According to ML-r2SCAN+rVV10, amorphous Te39Hf29La20Zr12 oxide (remark: a learned potential made the glass) has a volumetric mass density of 6.48 g/cm3.